Estimated by a model fitted to DFT

Cmc21 K2Se3(100) on P21/c As2Se3(010) by ML-estimated r2SCAN+rVV10 -> work per unit area to separate the interface into two free surfaces 0.29 J/m²
cubic CaTe(100) with a tetragonal YB₄(001) overlayer by ML-estimated r2SCAN+rVV10 (remark: this method failed a lab check: work of separation) -> work per unit area to separate the interface into two free surfaces 1.32 J/m²
Fm-3m PbF2(111) on P63/mmc MoTe2(0001) by ML-estimated r2SCAN+rVV10 -> work per unit area to separate the interface into two free surfaces 0.27 J/m²
orthorhombic Ag₃Sn(001) with a cubic YH₂(111) overlayer by ML-estimated r2SCAN+rVV10 -> work per unit area to separate the interface into two free surfaces 1.42 J/m²
hexagonal KSnAs(101̄0) with a cubic ScAl₃(100) overlayer by ML-estimated r2SCAN+rVV10 (remark: this method failed a lab check: work of separation) -> work per unit area to separate the interface into two free surfaces 1.09 J/m²
tetragonal TiGa₃(112) with a cubic Nb₃Ge(111) overlayer by ML-estimated r2SCAN+rVV10 -> work per unit area to separate the interface into two free surfaces 3.26 J/m²
R-3c Zr3O(10-11) on P6/mmm LaGa2(10-11) by ML-estimated r2SCAN+rVV10 -> work per unit area to separate the interface into two free surfaces 2.17 J/m²
rhombohedral BaGeF₆(011̄2) with a tetragonal Nb₃Si₂(110) overlayer by ML-estimated r2SCAN+rVV10 (remark: this method failed a lab check: work of separation) -> work per unit area to separate the interface into two free surfaces 1.33 J/m²
body-centered cubic Mo(110) with a tetragonal ZrS(001) overlayer by ML-estimated r2SCAN+rVV10 -> work per unit area to separate the interface into two free surfaces 2.55 J/m²
hexagonal AlB₂(0001) with a face-centered cubic Ag(111) overlayer by ML-estimated r2SCAN+rVV10 -> work per unit area to separate the interface into two free surfaces 2.55 J/m²
NaCl-type InTe(100) with a cubic Ir(100) overlayer by ML-estimated r2SCAN+rVV10 -> work per unit area to separate the interface into two free surfaces 2.68 J/m²
antifluorite Ir₂P(100) with a tetragonal WB(112) overlayer by ML-estimated r2SCAN+rVV10 -> work per unit area to separate the interface into two free surfaces 5.38 J/m²